Values estimated by a neural network for materials that may not exist (not first-principles results)

[an ML model of a dielectric-dependent hybrid + spin-orbit coupling] β-Al0.5In0.5GaO3/β-Al1.25Ga0.75O3 heterostructure on a (001) β-Ga2O3 substrate (remark: this method failed a lab check): VBM of β-Al0.5In0.5GaO3 relative to β-Al1.25Ga0.75O3 = 0.43 eV
[an ML model of a dielectric-dependent hybrid + spin-orbit coupling] KTa0.5Sb0.5O3/Ba0.5Sr0.5TiO3 heterostructure on a (001) SrTiO3 substrate (remark: this method failed a lab check): VBM of KTa0.5Sb0.5O3 relative to Ba0.5Sr0.5TiO3 = -0.95 eV
[an ML model of a dielectric-dependent hybrid + spin-orbit coupling] LaAlO3/Ba0.5Pb0.5SnO3 heterostructure on a (001) Ba0.5Pb0.5Hf0.75Ge0.25O3 substrate (remark: this method failed a lab check): VBM of LaAlO3 relative to Ba0.5Pb0.5SnO3 = 0.23 eV
[an ML model of a dielectric-dependent hybrid + spin-orbit coupling] β-In0.5Ga1.5O3/β-Al0.5Ga1.5O3 heterostructure on a (001) β-Al1.5In0.25Ga0.25O3 substrate (remark: this method failed a lab check): VBM of β-In0.5Ga1.5O3 relative to β-Al0.5Ga1.5O3 = 0.18 eV
[an ML model of a dielectric-dependent hybrid + spin-orbit coupling] KNbO3/SrSn0.5Ti0.5O3 on Sr0.5Pb0.5TiO3(001) (remark: this method failed a lab check): VBM of KNbO3 relative to SrSn0.5Ti0.5O3 = 0.32 eV
[an ML model of a dielectric-dependent hybrid + spin-orbit coupling] β-Al0.25In0.5Ga1.25O3/β-Al1.5Ga0.5O3 heterostructure on a (−201) β-Ga2O3 substrate (remark: this method failed a lab check): VBM of β-Al0.25In0.5Ga1.25O3 relative to β-Al1.5Ga0.5O3 = 0.73 eV
[an ML model of a dielectric-dependent hybrid + spin-orbit coupling] β-Al0.75Ga1.25O3/β-Al1.25In0.25Ga0.5O3 heterostructure on a (010) β-AlGaO3 substrate (remark: this method failed a lab check): VBM of β-Al0.75Ga1.25O3 relative to β-Al1.25In0.25Ga0.5O3 = 0.15 eV
[an ML model of a dielectric-dependent hybrid + spin-orbit coupling] SrTiO3/KNb0.5Sb0.5O3 on KTa0.25Nb0.75O3(001) (remark: this method failed a lab check): VBM of SrTiO3 relative to KNb0.5Sb0.5O3 = 0.63 eV
[an ML model of a dielectric-dependent hybrid + spin-orbit coupling] KTa0.5Sb0.5O3/LaSc0.5In0.5O3 on KTa0.5Sb0.5O3(001) (remark: this method failed a lab check): VBM of KTa0.5Sb0.5O3 relative to LaSc0.5In0.5O3 = -0.47 eV
[an ML model of a dielectric-dependent hybrid + spin-orbit coupling] Ba0.5Pb0.5Hf0.75Ti0.25O3/CaSnO3 on LSAT(001) (remark: this method failed a lab check): VBM of Ba0.5Pb0.5Hf0.75Ti0.25O3 relative to CaSnO3 = 1.60 eV
[an ML model of a dielectric-dependent hybrid + spin-orbit coupling] β-Al0.75In0.5Ga0.75O3/β-Al1.25In0.25Ga0.5O3 heterostructure on a (−201) β-Al0.5In0.25Ga1.25O3 substrate (remark: this method failed a lab check): VBM of β-Al0.75In0.5Ga0.75O3 relative to β-Al1.25In0.25Ga0.5O3 = 0.43 eV
[an ML model of a dielectric-dependent hybrid + spin-orbit coupling] β-In0.5Ga1.5O3/β-In0.25Ga1.75O3 heterostructure on a (010) β-Al0.75In0.5Ga0.75O3 substrate (remark: this method failed a lab check): VBM of β-In0.5Ga1.5O3 relative to β-In0.25Ga1.75O3 = 0.04 eV
[an ML model of a dielectric-dependent hybrid + spin-orbit coupling] Ca0.5Pb0.5ZrO3/BaZrO3 heterostructure on a (001) SrTiO3 substrate (remark: this method failed a lab check): VBM of Ca0.5Pb0.5ZrO3 relative to BaZrO3 = 1.53 eV
[an ML model of a dielectric-dependent hybrid + spin-orbit coupling] PbHf0.5Sn0.5O3/AgTa0.5Nb0.5O3 heterostructure on a (001) KNbO3 substrate (remark: this method failed a lab check): VBM of PbHf0.5Sn0.5O3 relative to AgTa0.5Nb0.5O3 = -0.03 eV
[an ML model of a dielectric-dependent hybrid + spin-orbit coupling] β-Al0.25In0.5Ga1.25O3/β-Al0.75Ga1.25O3 heterostructure on a (001) β-Al0.5Ga1.5O3 substrate (remark: this method failed a lab check): VBM of β-Al0.25In0.5Ga1.25O3 relative to β-Al0.75Ga1.25O3 = 0.31 eV
[an ML model of a dielectric-dependent hybrid + spin-orbit coupling] PbZr0.25Sn0.75O3/LaAl0.5Sc0.5O3 heterostructure on a (001) KTaO3 substrate (remark: this method failed a lab check): VBM of PbZr0.25Sn0.75O3 relative to LaAl0.5Sc0.5O3 = 0.60 eV
[an ML model of a dielectric-dependent hybrid + spin-orbit coupling] SrSnO3/LaScO3 on K0.5Ag0.5NbO3(001) (remark: this method failed a lab check): VBM of SrSnO3 relative to LaScO3 = -0.80 eV
[an ML model of a dielectric-dependent hybrid + spin-orbit coupling] LaGa0.5Lu0.5O3/NaSbO3 on NaNbO3(001) (remark: this method failed a lab check): VBM of LaGa0.5Lu0.5O3 relative to NaSbO3 = 1.17 eV
[an ML model of a dielectric-dependent hybrid + spin-orbit coupling] β-Al0.5In0.25Ga1.25O3/β-Al0.75In0.25GaO3 heterostructure on a (−201) β-Sc2S3 substrate (remark: this method failed a lab check): VBM of β-Al0.5In0.25Ga1.25O3 relative to β-Al0.75In0.25GaO3 = 0.09 eV
[an ML model of a dielectric-dependent hybrid + spin-orbit coupling] Ca0.5Pb0.5HfO3/CaSnO3 heterostructure on a (001) NaTaO3 substrate (remark: this method failed a lab check): VBM of Ca0.5Pb0.5HfO3 relative to CaSnO3 = 1.97 eV
[an ML model of a dielectric-dependent hybrid + spin-orbit coupling] Ba0.5Pb0.5TiO3/CaZrO3 heterostructure on a (001) Ba0.5Pb0.5TiO3 substrate (remark: this method failed a lab check): VBM of Ba0.5Pb0.5TiO3 relative to CaZrO3 = 1.33 eV
[an ML model of a dielectric-dependent hybrid + spin-orbit coupling] β-Al0.75Ga1.25O3/β-AlIn0.5Ga0.5O3 heterostructure on a (010) β-Al0.75In0.5Ga0.75O3 substrate (remark: this method failed a lab check): VBM of β-Al0.75Ga1.25O3 relative to β-AlIn0.5Ga0.5O3 = 0.12 eV
[an ML model of a dielectric-dependent hybrid + spin-orbit coupling] β-AlGaO3/β-Ga2O3 heterostructure on a (001) β-Al1.5In0.25Ga0.25O3 substrate (remark: this method failed a lab check): VBM of β-AlGaO3 relative to β-Ga2O3 = -0.11 eV
[an ML model of a dielectric-dependent hybrid + spin-orbit coupling] BaHf0.75Ge0.25O3/AgTaO3 heterostructure on a (001) SrTiO3 substrate (remark: this method failed a lab check): VBM of BaHf0.75Ge0.25O3 relative to AgTaO3 = -0.82 eV
[an ML model of a dielectric-dependent hybrid + spin-orbit coupling] AgTaO3/SrHfO3 heterostructure on a (001) SrTiO3 substrate (remark: this method failed a lab check): VBM of AgTaO3 relative to SrHfO3 = 1.03 eV
[an ML model of a dielectric-dependent hybrid + spin-orbit coupling] KNb0.5Sb0.5O3/KTaO3 heterostructure on a (001) LaGaO3 substrate (remark: this method failed a lab check): VBM of KNb0.5Sb0.5O3 relative to KTaO3 = -0.25 eV
[an ML model of a dielectric-dependent hybrid + spin-orbit coupling] La0.5Y0.5InO3/SrSnO3 on Ca0.5Pb0.5Sn0.5Ti0.5O3(001) (remark: this method failed a lab check): VBM of La0.5Y0.5InO3 relative to SrSnO3 = 0.99 eV
[an ML model of a dielectric-dependent hybrid + spin-orbit coupling] NaSbO3/BiGaO3 heterostructure on a (001) BiAl0.5Y0.5O3 substrate (remark: this method failed a lab check): VBM of NaSbO3 relative to BiGaO3 = -1.74 eV
[an ML model of a dielectric-dependent hybrid + spin-orbit coupling] β-Al0.5In0.25Ga1.25O3/β-Al0.5Ga1.5O3 heterostructure on a (−201) β-AlGaO3 substrate (remark: this method failed a lab check): VBM of β-Al0.5In0.25Ga1.25O3 relative to β-Al0.5Ga1.5O3 = 0.25 eV
[an ML model of a dielectric-dependent hybrid + spin-orbit coupling] KTa0.75Sb0.25O3/YInO3 heterostructure on a (001) SrHfO3 substrate (remark: this method failed a lab check): VBM of KTa0.75Sb0.25O3 relative to YInO3 = -0.19 eV
[an ML model of a dielectric-dependent hybrid + spin-orbit coupling] β-Al1.5In0.5O3/β-In0.25Ga1.75O3 heterostructure on a (010) β-Al1.25Ga0.75O3 substrate (remark: this method failed a lab check): VBM of β-Al1.5In0.5O3 relative to β-In0.25Ga1.75O3 = -0.19 eV
[an ML model of a dielectric-dependent hybrid + spin-orbit coupling] BaSnO3/BiIn0.5Y0.5O3 on PrScO3(001) (remark: this method failed a lab check): VBM of BaSnO3 relative to BiIn0.5Y0.5O3 = -1.58 eV